Surrogate-model predictions

Ti (10-10) [P6_3/mmc]/ScPt (110) [Pm-3m] by estimated r2SCAN+rVV10 => work of separation 3.3 J/m²
CoF2 (100) [P4_2/mnm]/CoAl2O4 (110) [Fd-3m] by estimated r2SCAN+rVV10 => work of separation 1.5 J/m²
YCu5 (10-10) [P6/mmm]/AgTaF6 (001) [P4_2/mcm] by estimated r2SCAN+rVV10 (remark: this method failed a lab check: work of separation) => work of separation 1.7 J/m²
Fd-3m PrPt2(100) on I41/a HfGeO4(001) by estimated r2SCAN+rVV10 (remark: this method failed a lab check: work of separation) => work of separation 1.8 J/m²